Surrogate-model predictions

formula & symmetry & system & functional & remark & result \\
\hline
Al2O3 & R-3c & Sn(i) in the +2 charge state, corundum & ML-HSE06 & - & activation energy for migration 2.48 eV \\
4H-silicon carbide & - & interstitial vanadium complexed with a substitutional chlorine impurity at the carbon site & ML-estimated hybrid DFT (HSE06) & shallow levels aren't counted & E(0/-) - E_VBM 2.96 eV \\
fluorite CaF2 & - & substitutional P on the Ca site and a single Al atom replacing Ca side by side & ML-HSE06 & shallow levels aren't counted & energy of the -2/-3 transition below the conduction band bottom 0.77 eV \\
zinc-blende InP & F-43m & complex of an As_In substitution and O substituting for P & estimated HSE06 & - & binding energy (positive if they attract) (Fermi level at mid-gap) 1 eV \\
rhombohedral LaAlO3 & R-3c & In on Al's site next to Na on Al's site & ML-estimated HSE06 & - & association energy for In_Al(0) + Na_Al(+2) → In_Al–Na_Al(+2) 0.06 eV \\
diamond & - & nearest-neighbor pair of Re in place of one C atom and a Mg atom occupying a C site & estimated HSE06 & - & binding energy associated with Mg_C(0) + Re_C(+2) → Mg_C–Re_C(+2) 5.3 eV \\
wurtzite AlN & P63mc & complex of a Mn_Al substitution and Te replacing a N atom & surrogate HSE06 & shallow levels aren't counted & ε(+3/+2) − E_V 0.23 eV \\
monoclinic ZrO2 & - & B substituting for Zr paired with P on the O site & surrogate HSE06 & - & charge-neutral pair binding energy 4.06 eV \\
2H-MoS2 & P63/mmc & substitutional phosphorus on the molybdenum sublattice beside arsenic on the molybdenum site & ML-HSE06 & - & neutral complex dissociation energy 0.48 eV \\
monoclinic Ga2O3 & - & single Si atom replacing Ga next to W at a site normally held by Ga & ML-HSE06 & shallow levels aren't counted & thermodynamic charge transition level (+3/+2) from the valence band 2.14 eV \\
monoclinic HfO2 & - & interstitial N beside a Fe atom at an interstitial site & ML-estimated HSE06 & - & binding energy with pair and constituents neutral 1.96 eV \\
bulk 2H-WSe2 & - & one Ta atom in place of a host W atom with F on the Se sublattice as its nearest neighbour & estimated HSE06 & - & binding energy (positive if they attract) (Fermi level at mid-gap) 0.95 eV \\
rutile SnO2 & - & Sc at a Sn site paired with an extra, interstitial Na atom & estimated HSE06 & - & fixed-charge binding energy for Sc_Sn(-1) + Na_i(+1) → Sc_Sn–Na_i(0) 0.68 eV \\
cubic Y2O3 & Ia-3 & silver substituting for yttrium next to the yttrium vacancy & ML-HSE06 & shallow levels aren't counted & charge transition level (-3/-4) below the conduction band minimum 3.21 eV \\
diamond-cubic Ge & Fd-3m & Pt_Ge-O_i pair & ML-estimated HSE06 & - & Fermi-level-dependent binding energy at the conduction band's bottom 0.42 eV \\
YF3 & Pnma & interstitially diffusing W, q = 0, orthorhombic & ML-r2SCAN & - & diffusion barrier 1.22 eV \\
anatase TiO2 & I41/amd & nearest-neighbor pair of a Nb_Ti substitution and B on the Ti site & estimated HSE06 & - & binding energy (positive if they attract) (between neutral defects) 2.95 eV \\
diamond cubic Si & Fd-3m & Na atom at an interstitial site beside a Pd atom occupying a Si site & ML-estimated HSE06 & - & binding energy (positive if they attract) (Fermi level at the valence band's top) -0.17 eV \\
bixbyite In2O3 & Ia-3 & rhenium in place of one indium atom paired with sulfur substituting for oxygen & estimated HSE06 & - & Fermi-level-dependent binding energy at the host's own trapped hole's level -4.51 eV \\
HfZrO4 & Pc & vacancy left by a missing Hf atom paired with an extra K atom between lattice sites at nearest-neighbour distance, an ordered alloy & surrogate HSE06 & shallow levels aren't counted & -1/-3 charge-state transition energy above the VBM 1.76 eV \\
rutile GeO2 & P42/mnm & In_Ge-Na_Ge pair & ML-HSE06 & - & energy released by the reaction In_Ge(-1) + Na_Ge(-1) → In_Ge–Na_Ge(-2) 0.05 eV \\
zinc-blende SiGe & - & nearest-neighbor pair of Pt replacing a Ge atom and K in place of one Si atom, an ordered alloy & ML-estimated HSE06 & shallow levels aren't counted & 0/-1 charge-state transition energy above the VBM 0.44 eV \\
β-Si3N4 & - & substitutional Al on the Si sublattice next to a Na_i interstitial & estimated HSE06 & - & complex binding energy for total charge -2 -0.21 eV \\
ceria (CeO2) & Fm-3m & complex of a P_O substitution and a N atom at an interstitial site & ML-predicted HSE06 & shallow levels aren't counted & +4/+2 level, VBM-referenced 1.87 eV \\